Rough figures, taken from calculations and perturbed at random.

For the AlSb/AlGaSb (Al fraction 0.0625) heterojunction (substrate: AlSb(001)), the approximate HSE06 + spin-orbit coupling conduction band lineup (Al0.0625Ga0.9375Sb measured from AlSb) is -0.52 eV.
Note that the approximate DFT-HSE06 migration barrier in all three dimensions for diffusion of interstitial Au in zinc-blende GaAs (F-43m, +1 charge state) is 0.5 eV.
The value we adopt for the approximate HSE06 + spin-orbit coupling electron barrier height shift of substitutional Sb on Si site 1 (1 Ge and 3 Si neighbours) in plane 5 of the a-Ti0.50(Si,Ge)0.50/Si0.5Ge0.5 contact (wide sample 2) is about -0.40 eV.
Using approximate DFT-r2SCAN, we find that the binding energy Eb (> 0 is attractive) for F_N[2+] + Fe_Ga[0] → (F_N–Fe_Ga)[2+] for F on N's site next to Fe on Ga's site in wurtzite GaN (P63mc) is 0.19 eV.
Going by approximate DFT-r2SCAN, the charge-state transition level (3+/2+) referenced to the VBM for N at an interstitial site (N_i) in monoclinic HfO2 (remark: N_i can rearrange into a lower defect) should be 0.50 eV.
The metastable charge-state transition level (+/0) referenced to the VBM obtained with approximate DFT-HSE06 for a defect pair of a vacant P site and a C dopant on a P site (Vac_P–C_P) in zinc-blende InP (F-43m) is 0.51 eV.
The approximate PBE0 value of the charge-state transition level (2+/2-) referenced to the VBM for a defect pair of a Ti dopant on a Hf site and a C dopant on an O site (Ti_Hf–C_O) in m-HfO2 is 3.8 eV.
Estimated valence band lineup (Si measured from Ge) for Si/Ge on Ge(001) (approximate HSE06 + spin-orbit coupling): -0.63 eV.
With the approximate r2SCAN+rVV10 with HSE06 band edges functional, the conduction band lineup (Sb2Te2Se measured from InSe) for rhombohedral Sb2Te2Se (0001) on top of InSe (0001) [P6_3/mmc] works out to about 0.38 eV.
If you need the binding energy Eb (> 0 is attractive) for EF = Ev + Eg/2 for a defect pair of a F dopant on a C site and a B dopant on a Si site (F_C–B_Si) in 4H-SiC, approximate DFT-HSE06 gives about 2.3 eV.
Approximate DFT-r2SCAN unrelaxed Wad for crystalline Mo3HfN4/a-Al2O3, interfacial oxygen 4.5 nm⁻² (remark: a learned potential made the glass): 3.8 J m⁻².
According to approximate DFT-HSE06, the binding energy Eb (> 0 is attractive) for neutral pair from neutral constituents for B on Si's site next to La on Hf's site in HfSiO4 (I41/amd) equals about 2.0 eV.
Turning to diffusion of interstitial C in rutile TiO2 (P4_2/mnm, +4 charge state), the approximate DFT-r2SCAN migration barrier along [0 0 1] amounts to 1.24 eV.
Applied to monolayer BN stacked on monolayer WTeS, approximate r2SCAN+rVV10 with HSE06 band edges gives the conduction band lineup (BN measured from WTeS) as 3.74 eV.
Based on approximate DFT-HSE06, the donor ionization energy (+/0) for a N dopant on an O site (N_O) in periclase (MgO) is estimated at 5.83 eV.
For a defect pair of Li at an interstitial site and a Zr dopant on a Hf site (Li_i–Zr_Hf) in monoclinic HfO2 (remark: some electrons of Zr_Hf–Li_i(0) may be the host's own), the binding energy Eb (> 0 is attractive) for neutral pair from neutral constituents at the approximate DFT-HSE06 level of theory is 0.56 eV.
